Output of a DFT surrogate for known or invented materials (not first-principles results)

According to ML-DFT (r2SCAN), WPt$_{2}$Zn$_{3}$ (space group Pmc2$_{1}$) has a plasma frequency of 4.2 eV.

According to ML-DFT (r2SCAN), MgCO$_{3}$(0001) surface (space group P321) (from the bulk band edges) has an ionization energy of 6.9 eV.

According to ML-DFT (r2SCAN), Sr$_{3}$Pd$_{4}$P$_{4}$ (space group C2/m) has a plasma frequency of 3.3 eV.

At the ML-r2SCAN+rVV10 level, In(101) on a B-terminated ScB$_{2}$(0001) (aluminium diboride type) substrate (remark: this method failed a lab check) shows an ideal work of separation (W$_{sep}$) of 2.5 J/m^2.

According to ML-hybrid DFT (HSE06), Pd at an interstitial site (Pd$_{i}$) in Sb$_{2}$As$_{4}$O$_{13}$ (space group C2/c) (remark: further charges may be stable) has a charge-state transition level (+/0) referenced to the VBM of 2.6 eV.

At the ML-HSE06 with spin-orbit coupling where it matters, averaged at 300 K, over all directions level, Mg4GeTe5 (space group R-3m) shows a ⟨m$_{h}$*⟩ (HSE06) of 0.4 m_0.

According to ML-DFT (r2SCAN), ordered Ca$_{1.5}$Sr$_{3.5}$Ag$_{2}$ (space group C2/m) has a plasma frequency of 2.4 eV.

According to ML-DFT (r2SCAN), La$_{2}$Th$_{4}$O$_{11}$(20-1) surface (space group Cm) has an ionization energy of 5.8 eV.

According to ML-DFT (PBEsol), Fe$_{3}$Co$_{2}$Si$_{3}$ (space group I-42d) has a resistivity ρ at 300 K of 33 μΩ cm.

According to ML-hybrid DFT (HSE06), CsAs$_{7}$ (space group I4$_{1}$/acd) has a predicted bandgap energy of 1.8 eV.

At the ML-r2SCAN+rVV10 with HSE06 band edges level, the Mg$_{2}$V$_{2}$O$_{7}$(001) (P-1)/AlSb(110) (F-43m) heterojunction shows a valence band discontinuity ΔE$_{v}$ (positive if higher in Mg$_{2}$V$_{2}$O$_{7}$) of -3.7 eV.

According to ML-r2SCAN+rVV10, ZnCoP$_{2}$S$_{6}$(10-1) surface (space group P2$_{1}$) (from the bulk band edges) has an ionization energy of 6.2 eV.

According to ML-DFT (r2SCAN), amorphous BCN:H (26 at.% B, 14 at.% C, 16 at.% N and 44 at.% H, 1.959 g/cc) (remark: a learned potential made the glass) has a static dielectric constant ε$_{0}$ of 5.6.

According to ML-DFT (r2SCAN), crystalline ReTa on amorphous Al2O3 (remark: a learned potential made the glass; this method failed a lab check) has an effective work function (EWF) of 4.2 eV.

According to ML-hybrid DFT (HSE06), CaFeHfNbO$_{7}$ (space group P2$_{1}$/c) has a predicted bandgap energy of 3.8 eV.

At the ML-r2SCAN with HSE06 band edges level, a film of Mo$_{3}$Os on CdTe(001) (remark: this method failed a lab check) shows a Schottky barrier to the conduction band of 0.6 eV.

According to ML-DFT (r2SCAN), Sr$_{4}$Lu$_{18}$TaIr$_{3}$O$_{42}$ (space group P1) has a hole effective mass m$_{p}$* of 14 m_0.

According to ML-DD-RSH-CAM, an O vacancy (V$_{O}$) in GdLuO$_{3}$ (space group P-6m2) (remark: further charges may be stable) has an acceptor ionization energy (0/-) of 5.8 eV.

According to ML-r2SCAN+rVV10 with HSE06 band edges, a Ge substitutional on Te (Ge$_{Te}$) in GaTe (space group P6$_{3}$/mmc) (in the growth that favours it most) (remark: further charges may be stable) has a defect formation energy at mid-gap of 1.2 eV.

At the ML-DFT (PBEsol) level, IrPt$_{3}$Si$_{2}$ (space group Pmn2$_{1}$) shows a resistivity ρ at 300 K of 28 μΩ cm.

According to ML-r2SCAN with HSE06 band edges, an O vacancy (V$_{O}$) in KAsO$_{3}$ (space group P2$_{1}$/c) (in the growth that favours it most) (remark: further charges may be stable) has a defect formation energy at mid-gap of 0.5 eV.

At the ML-DFT (r2SCAN) level, Sc$_{2}$ZrO$_{5}$(121) surface (space group Pbam) shows an ionization energy of 6.6 eV.

According to ML-r2SCAN+rVV10, RbPrSnSe$_{3}$(10-1) surface (space group C2) (remark: 4f levels left out) has an ionization energy of 4.5 eV.

At the ML-r2SCAN+D3 level, amorphous TaGeTeSe (atomic ratio Ta:Ge:Te:Se = 13:11:29:47) (remark: a learned potential made the glass) shows a predicted bandgap without tail states of 1.3 eV.

At the ML-DFT (r2SCAN) level, Ti$_{2}$ZrO$_{6}$ (space group Fmm2) shows a predicted bandgap energy of 3.0 eV.

At the ML-DFT (r2SCAN) level, GaWSbO$_{6}$ (space group P-42c) shows a heat of formation of -1.9 eV atom⁻¹.

At the ML-DFT (r2SCAN) level, Ca$_{2}$Y$_{4}$Fe$_{7}$Ni$_{16}$ (space group R3m) shows a shear modulus μ of 58 GPa.

According to ML-hybrid DFT (HSE06), Tb$_{3}$Au$_{3}$Sb$_{4}$ (space group I-43d) (remark: 4f levels left out) has a predicted bandgap energy of 1.0 eV.

According to ML-hybrid DFT (HSE06), Mg$_{3}$Ga$_{4}$O$_{9}$(110) surface (space group Cmm2) (from the bulk band edges) has an ionization energy of 7.8 eV.

According to ML-r2SCAN+rVV10 with HSE06 band edges, the Bi(01-12) (R-3m)/ZnSnSb$_{2}$(100) (I-42d) interface (remark: this method failed a lab check) has a Schottky barrier to the conduction band of 0.4 eV.

According to ML-r2SCAN+rVV10, amorphous Si–P–Bi–O (20.2 at.% Si, 8.5 at.% P, 3.9 at.% Bi and 67.4 at.% O) (remark: a learned potential made the glass) has a mass density (ρ) of 3.0 g/cm3.

According to ML-DFT (r2SCAN), FeCo$_{2}$P$_{2}$ (space group P-3) has a plasma frequency of 1.9 eV.